ML estimates for real and hypothetical materials

SrMg(TeO3)2 (space group P21/c), temperature: 300 K | ML-r2SCAN meta-GGA | ω at 90% κ_ph accumulation: 156 cm-1
Er3AgSiS7 (space group P63) | ML-r2SCAN meta-GGA | mass density: 5.8 g/cc
SrAu2In2 (space group P4/nmm) | ML-r2SCAN meta-GGA | 400–700 nm absorption cross section per volume of a sphere in water in the small-particle limit: 27 μm²/μm³
Ir5Se5O (space group C2/m) | ML-r2SCAN+rVV10 (remark: probably metallic, and in good metals electrons carry most of the heat) | minimum lattice thermal conductivity: 0.70 W/(m K)
Fr2CaFe(CN)6 (space group P31m) | ML-HSE06 hybrid DFT | electronic dipole polarizability: 28 Å³ per formula unit
(111)-oriented Sc2Ge2O7 surface (space group C2/m), from the bulk band edges | ML-r2SCAN meta-GGA | electron affinity: 2.6 eV
Y3ZrFe7Ir (space group Cmmm) | ML-r2SCAN meta-GGA | mass density: 7.6 g/cc
(013)-oriented La3Sc3Ge2S4 surface (space group Immm) | ML-r2SCAN meta-GGA | scalar surface stress ½ Tr f (positive if tensile): 1.1 N/m
Fr4BaSrCeTiSe8 (space group P3m1) | ML-r2SCAN+rVV10 shifted to the HSE06 gap | refractive index extrapolated to infinite wavelength: 2.3
MgPd8 (space group I4/mmm) | ML-r2SCAN meta-GGA | imaginary dielectric function ε_2 (interband only) at 1.25 eV: 31
Mg4B (space group R-3m) | ML-r2SCAN meta-GGA | mass density: 1.9 g/cc
MgNiZr2O6 (space group C2/c) | ML-r2SCAN+U shifted to the HSE06 gap | direct absorption edge (α = 1 μm⁻¹): 5.2 eV
K3Y2Se4Br (space group C2/m) | ML-r2SCAN+rVV10 shifted to the HSE06 gap | 589 nm birefringence: 0.12
stannite-type CuZn2GaS4 | ML-r2SCAN meta-GGA | polaron mass for electrons: 0.21 m0
Sr2Hf2O5 (space group P4/mmm) | ML-r2SCAN meta-GGA | bulk modulus: 137 GPa
K5RbSnP4O14 (space group P21) | ML-r2SCAN meta-GGA | mass-specific isochoric heat capacity at 298 K: 0.60 J/(g K)